{"compound": "BaGe(AsO4)2", "space_group": "P-1", "method": "ML-r2SCAN", "r²SCAN energy gap without spin-orbit interaction [eV]": 3.97}
{"compound": "Mg3TaBIr3Pt8", "space_group": "Pnma", "method": "ML-r2SCAN", "magnon bandwidth [meV]": 245}
{"compound": "Au3RuY4", "space_group": "Pm", "method": "ML-r2SCAN", "inverse volume compressibility [GPa]": 89}
{"compound": "Sn4Se5", "space_group": "P1", "method": "ML-r2SCAN", "average LO phonon energy [meV]": 16.1}
{"compound": "WTe2O7", "space_group": "Cm", "method": "ML-r²SCAN + spin-orbit coupling", "spin-splitting strength α in the conduction band [eV Å]": 0.2945}
{"compound": "Bi6SiSe10", "space_group": "R-3m", "method": "ML-r²SCAN+rVV10", "heat of formation with spin-orbit effects included [eV/atom]": -0.29}
{"compound": "Ni2OSn2", "space_group": "P-4m2", "method": "ML-r2SCAN", "second-order elastic constant C33 [GPa]": 149}
{"compound": "Zr3HfSr6Ra2Se16", "space_group": "Fdd2", "method": "ML-HSE06", "predicted direct gap Eg,dir with spin-orbit coupling included [eV]": 2.01}